{"compound": "Fm-3m LiBr(110)/Fddd InOF(100) interface", "method": "ML-r²SCAN+rVV10", "remark": "this method failed a lab check", "work of separation per unit area [J/m2]": 0.88}
{"compound": "SrTaSbO6", "space_group": "P1", "method": "ML-r2SCAN", "static ε_r": 12.6}
{"compound": "amorphous Si79Al12La9 oxynitride with 55% N", "method": "ML-r²SCAN with HSE06's shift", "remark": "a learned potential made the glass; this method failed a lab check", "predicted Tauc gap [eV]": 4.91}
{"compound": "K2Ca2USe6", "space_group": "#2", "method": "ML-r²SCAN+rVV10 and HSE06", "static ε_r": 10.3}
{"compound": "amorphous Bi51Si49 oxynitride with 16% N", "method": "ML-r²SCAN with HSE06's shift", "remark": "a learned potential made the glass; this method failed a lab check", "predicted Tauc gap [eV]": 3.49}
{"compound": "interface between HfNi2Ga and AlGaN2(10-10)", "method": "ML-r2SCAN", "areal energy density of the interface [J/m2]": 0.76}
{"compound": "AlSb0.875As0.125/Al0.1875In0.8125As on a (001) GaAs substrate", "method": "ML-HSE06 with spin–orbit coupling", "remark": "this method failed a lab check", "valence-band edge of AlAs0.125Sb0.875 above that of In0.8125Al0.1875As [eV]": 0.46}
{"compound": "Pnma MoO3(100) on I4/mmm SrO2(001)", "method": "ML-r²SCAN+rVV10", "remark": "this method failed a lab check", "work of separation per unit area [J/m2]": 0.35}